Task: estimate the ML-r²SCAN with HSE06 band edges result for Au2Bi on 4H-SiC(000-1) (remark: this method failed a lab check).
Answer: E_c − E_F at the interface 1.34 eV

Q: What does ML-r²SCAN with HSE06 band edges give for the ZnO(0001)/Nb₃In interface (remark: this method failed a lab check)?
A: The E_c − E_F at the interface is -0.55 eV.

Task: estimate the ML-r²SCAN with HSE06 band edges result for the CdTe(001)/Pt₂Si interface (remark: this method failed a lab check).
Answer: E_c − E_F at the interface 0.48 eV

Q: What does ML-r²SCAN with HSE06 band edges give for the ZnO(101̄0)/Y interface (remark: this method failed a lab check)?
A: The E_c − E_F at the interface is -0.12 eV.

Q: What does ML-r²SCAN with HSE06 band edges give for the InAs(110)/ScP interface (remark: this method failed a lab check)?
A: The E_c − E_F at the interface is -0.40 eV.

Q: What does ML-r²SCAN with HSE06 band edges give for the c-BN(001)/BeAu interface (remark: this method failed a lab check)?
A: The E_c − E_F at the interface is 3.01 eV.

Q: What does ML-r²SCAN with HSE06 band edges give for the H-terminated diamond(111)/MgAu interface (remark: this method failed a lab check)?
A: The E_c − E_F at the interface is 4.60 eV.

Q: What does ML-r²SCAN with HSE06 band edges give for the In₂AsP(001)/V₂B₃ interface (remark: this method failed a lab check)?
A: The E_c − E_F at the interface is -0.03 eV.

Q: What does ML-r²SCAN with HSE06 band edges give for TiGa3 on Ge(111) (remark: this method failed a lab check)?
A: The E_c − E_F at the interface is 0.58 eV.

Task: estimate the ML-r²SCAN with HSE06 band edges result for the 6H-SiC(0001)/Pd₂Ge interface (remark: this method failed a lab check).
Answer: E_c − E_F at the interface 1.30 eV

Task: estimate the ML-r²SCAN with HSE06 band edges result for the GaN(0001)/Ti₂Pd₃ interface (remark: this method failed a lab check).
Answer: E_c − E_F at the interface 0.58 eV

Task: estimate the ML-r²SCAN with HSE06 band edges result for the InGaAs₂(110)/HfRu interface (remark: this method failed a lab check).
Answer: E_c − E_F at the interface -0.16 eV

Task: estimate the ML-r²SCAN with HSE06 band edges result for Ta2Se on SiGe(001) (remark: this method failed a lab check).
Answer: E_c − E_F at the interface 0.63 eV

Task: estimate the ML-r²SCAN with HSE06 band edges result for LaSn3 on ZnSe(001) (remark: this method failed a lab check).
Answer: E_c − E_F at the interface 0.57 eV

Task: estimate the ML-r²SCAN with HSE06 band edges result for V3B2 on Si(001) (remark: this method failed a lab check).
Answer: E_c − E_F at the interface 0.45 eV

Q: What does ML-r²SCAN with HSE06 band edges give for ScPd3 on ZnO(10-10) (remark: this method failed a lab check)?
A: The E_c − E_F at the interface is -0.26 eV.